crystal  space group  system  method  remark  result
Au(111) in contact with RuB$_{2}$(110)  -  -  ML-r2SCAN+rVV10  this method failed a lab check  interface separation energy 2.7 J m⁻²
Al$_{0.8125}$Ga$_{0.1875}$As$_{0.5625}$P$_{0.4375}$/Si$_{0.875}$Ge$_{0.125}$ heterostructure, (001) orientation, at the in-plane lattice constant of GaAs  -  -  ML-HSE06 + spin-orbit coupling  this method failed a lab check  conduction-band offset (Si$_{0.875}$Ge$_{0.125}$ minus Al$_{0.8125}$Ga$_{0.1875}$As$_{0.5625}$P$_{0.4375}$) -0.4 eV
orthorhombic EuIr$_{3}$Ru$_{3}$Se$_{13}$  No. 66  -  ML-HSE06 hybrid DFT  -  predicted energy band gap 0.0 eV
orthorhombic BeSc$_{2}$Si$_{3}$(101) slab  No. 69  -  ML-DFT (PBEsol)  -  E$_{surf}$ 1.3 J m⁻²
TiTe$_{2}$(0001)/PbTi$_{3}$O$_{7}$(001) stack  -  -  ML-r2SCAN+rVV10  this method failed a lab check  work of separation per unit area 0.3 J m⁻²
largely disordered HfLa on amorphous ZrO2 with 2 O/nm² between them  -  -  ML-r2SCAN meta-GGA  a learned potential made the glass; this method failed a lab check  effective metal work function 3.5 eV
orthorhombic distrontium silicide (Sr$_{2}$Si)  No. 62  neutral vacancy on the Sr sublattice, Sr-rich regime  ML-r2SCAN meta-GGA  -  formation enthalpy 2.4 eV
cubic BaPtSe  No. 198  -  ML-r2SCAN+rVV10  -  E$_{form}$ -1.3 eV per atom